Machine-learning estimates, not calculations

estimated r²SCAN+rVV10 gives Pnma Ni2Si(001) on Fm-3m Cu(100) a separation work of 3.6 J/m^2.
estimated r²SCAN+rVV10 predicts that a ThN (100) [Fm-3m]/PtAl (100) [P2_13] junction has a separation work of 2.41 J/m^2.
estimated r²SCAN+rVV10 predicts that a Mn2Au (001) [I4/mmm]/Pd3S (001) [Cmcm] junction has a separation work of 3.22 J/m^2.
estimated r²SCAN+rVV10 predicts that P21/m Ir4Si5(001) on Pnma Ca2GeO4(101) (remark: this method failed a lab check: work of separation) has a separation work of 1.5 J/m^2.